ML-r2SCAN+rVV10 predicts that Ir(111) in contact with Pt₂Si(100) (remark: this method failed a lab check) has a work of separation of 3.81 J/m².
ML-r2SCAN+rVV10 gives amorphous Al₂₈.₁Ti₉.₉O₆₂ (remark: a learned potential made the glass) a density of 3.41 g/cm³.
ML-RPBE gives the (33-1) face of Rb₄Ir₄Pt₄Ge₃SnAs₄ (C2, no. 5) an adsorption energy of N by RPBE of 0.78 eV.
ML-r2SCAN gives ZnLa₂O₄ (P-42m, no. 111) (at 300 K) an isotopically pure lattice thermal conductivity of 4.4 W/(m K).
ML-r2SCAN gives Ba₅In₃ (P6₃/mcm, no. 193) a plasma frequency of 1.57 eV.
ML-r2SCAN+rVV10 with HSE06 band edges predicts that the HfN(100)–1L GeSe interface (remark: this method failed a lab check) has an electron barrier of 0.42 eV.
ML-r2SCAN with HSE06 band edges gives ZnS(001) covered by NbO (remark: this method failed a lab check) an electron barrier of 1.32 eV.
ML-r2SCAN predicts that CsNa₂Cu₃P₂ (R-3m, no. 166) has a hole mass of 0.55 m_e.
ML-r2SCAN+rVV10 with HSE06 band edges gives MgTe₂(110) [Pa-3]/BN(100) [F-43m] a valence offset (film less substrate) of 2.15 eV.
ML-r2SCAN+rVV10 gives Mg₂In₂Te₅ (C2, no. 5) a formation energy of -0.68 eV per atom.
ML-r2SCAN+rVV10 predicts that the (001) face of KMgSbTe₃ (P2₁/m, no. 11) has an ionization potential of 4.53 eV.
ML-r2SCAN gives Cu₄Pd₄Pt₃ (P2₁2₁2, no. 18) a plasma frequency of 4.18 eV.
ML-r2SCAN+rVV10 with HSE06 band edges gives Ru(0001) on SrSnO3(001) (orthorhombic perovskite structure) an electron barrier of 0.33 eV.
ML-r2SCAN with HSE06 band edges gives Br on O's site in CaGeO3 (P-1) (in the growth that favours it most) (remark: further charges may be stable) a formation energy with Fermi level in mid gap of 1.25 eV.
ML-r2SCAN predicts that Li₄SrP₂ (R-3m, no. 166) has a hole mass of 0.63 m_e.
ML-r2SCAN predicts that YZnAsO (R-3m) (remark: without LO-TO splitting) has a highest zone-center phonon frequency of 445 cm⁻¹.
ML-HSE06+SOC gives GaAs/Al0.625Ga0.375As on In0.875Al0.125P(001) (remark: this method failed a lab check) a hole barrier from the first layer into the second of 0.37 eV.
ML-HSE06 gives Sc replacing Cu in CuSbS₃ (R-3, no. 148) (remark: further charges may be stable) a transition level above valence band (+1/0) of 0.84 eV.
ML-r2SCAN gives amorphous Si–Ta–Ti–O–N (21.4 at.% Si, 9 at.% Ta, 3 at.% Ti, 56.5 at.% O and 10 at.% N) (remark: a learned potential made the glass) a formation energy of -2.60 eV/atom.
ML-r2SCAN predicts that largely disordered Y3Mg on amorphous Al2O3 (remark: a learned potential made the glass; this method failed a lab check) has an effective work function of 3.28 eV.
ML-r2SCAN with HSE06's shift predicts that amorphous Si85Ba12B3 oxide (remark: a learned potential made the glass; this method failed a lab check) has an estimated Tauc gap of 6.72 eV.
ML-r2SCAN+D3 gives amorphous As29Sb21Si7S37Te6 (remark: a learned potential made the glass) an estimated gap without tail states of 1.56 eV.
ML-r2SCAN predicts that dilute-limit S incorporation in gold has a heat of solution from its element of 1.44 eV.
ML-r2SCAN+rVV10 predicts that amorphous P–Sc–O–N (32.1 at.% P, 4.4 at.% Sc, 16.5 at.% O and 47 at.% N) (remark: a learned potential made the glass) has a formation energy of -1.32 eV/atom.
ML-HSE06 gives Pb₄Fe₃InO₄(BO₃)₄ (P-1, no. 2) an estimated band gap of 3.22 eV.
an ML model of a dielectric-dependent hybrid+SOC gives an Y₀.₅Bi₀.₅ScO₃/La₀.₅Bi₀.₅ScO₃ heterostructure on BaTi₀.₅Ge₀.₅O₃(001) (remark: this method failed a lab check) a hole barrier from the first layer into the second of 0.13 eV.
ML-r2SCAN+rVV10 with HSE06 band edges predicts that Pm-3m VRh3(100) on Ima2 Ba2In2O5(100) (remark: this method failed a lab check) has an electron barrier of 0.68 eV.
ML-r2SCAN+rVV10 gives F-43m NbFeSb(110) on I41/a AgTcO4(001) (remark: this method failed a lab check) a work of separation of 2.33 J/m².
ML-r2SCAN+rVV10 gives GaCrS₃ (I4₁/amd, no. 141) a hole mass of 2.05 m_e.
ML-r2SCAN+rVV10 with HSE06 band edges predicts that CuScS₂(11-20) [P3m1]/Cu₂HgGeS₄(001) [I-42m] has a valence offset (film less substrate) of 0.22 eV.
ML-r2SCAN predicts that BaCa₆Mg₆ (Immm, no. 71) has a plasma frequency of 3.23 eV.
ML-r2SCAN gives Y3Ni2Rh2Si4 (Immm) a plasma frequency of 3.25 eV.